A fitted model's guesses for known or invented materials (not simulated directly).

1. tetragonal Rh2Be2Cu (210) in P4/mbm, No. 127: ML-RPBE E_ad of S using RPBE -1.80 eV
2. orthorhombic Eu3CSb (011) in Cmcm, No. 63: ML-r²SCAN WF 2.53 eV
3. interface between RuO2 and GaN(10-10): ML-r²SCAN interfacial energy 0.25 J/m2
4. orthorhombic Ca2Lu2Se5 in Cmce, No. 64: ML-r²SCAN high-frequency dielectric constant ε_∞ (r2SCAN) 6.72
5. TaC(100)/ML SnSe: ML-r2SCAN+rVV10 unrelaxed work of adhesion 0.85 J/m2
6. monoclinic BaSr8Au4 (10-1) in C2/m, No. 12: ML-r²SCAN E_surf 0.39 J/m2
7. monoclinic ZnSiAsP in Cc, No. 9: ML-r²SCAN effective mass of a hole (m*_h) 0.38 m_e
8. Ta(110) on TaN-ended Ta2N(11−21) (ε-Fe2N structure): ML-r2SCAN+rVV10 (remark: this method failed a lab check) work of interfacial separation per unit area 4.53 J/m2
9. Re(10-10)/ML PtS2: ML-r2SCAN+rVV10 with HSE06 band edges (remark: this method failed a lab check) electron Schottky barrier 1.82 eV
10. junction between In0.6875Al0.3125As0.625P0.375 and InxAl1−xP (x = 0.875) (substrate: InP(001)): ML-HSE06 + SOC (remark: this method failed a lab check) hole barrier from the first layer into the second layer 0.19 eV
11. tetragonal Ba2CuN2 in I4/mmm, No. 139: ML-r²SCAN bulk modulus 61 GPa
12. Mn3Zn2Ga8Sn6Pt27 in Amm2: ML-r²SCAN plasma energy 3.07 eV
13. interface between NbRh and GaSb(001): ML-r2SCAN with HSE06 band edges (remark: this method failed a lab check) electron Schottky barrier 0.40 eV
14. tetragonal Ba4CrNb3O12 in P42nm, No. 102: ML-r2SCAN+U predicted bandgap energy 0.00 eV
15. NiAsS in Pnma, (100) surface: ML-r²SCAN oxygen adsorption energy calculated with the r²SCAN functional 1.57 eV
16. monoclinic SrAg2MnTi2O8 in C2/c, No. 15: ML-r2SCAN+U shear modulus of elasticity 61 GPa
17. crystalline NbW on amorphous SiO2: ML-r²SCAN (remark: a learned potential made the glass; this method failed a lab check) effective metal work function 4.09 eV
18. glassy Ge40Sb13Te42Se5: ML-r2SCAN+D3 (remark: a learned potential made the glass) formation energy per atom 0.04 eV/atom
19. glassy Si23As34Sb12Te31: ML-r2SCAN with HSE06's shift (remark: a learned potential made the glass; this method failed a lab check) predicted optical gap E_opt from Tauc extrapolation 0.78 eV
20. Ca2Ni3Pt in R-3m: ML-r²SCAN ΔE_f -0.40 eV/atom
21. amorphous As22Sb15Te47Se16: ML-HSE (remark: a learned potential made the glass) predicted bandgap without tail states 1.39 eV
22. stack with a mixed oxide of tantalum (75%) and terbium (25%) between amorphous SiO2 and amorphous HfO2: ML-r²SCAN (remark: a learned potential made the glass; this method failed a lab check; the HfO2 is largely crystalline) shift in threshold voltage -0.156 V
23. orthorhombic K2Mg3Se4 in Ibam, No. 72, at 300 K: ML-r2SCAN+rVV10 lattice thermal conductivity κ_pure of isotopically pure material 1.06 W/(m·K)
24. Fm-3m NdSe(100) on F-43m ErAuSn(110): ML-r2SCAN+rVV10 with HSE06 band edges (remark: this method failed a lab check; 4f levels left out) electron Schottky barrier 0.26 eV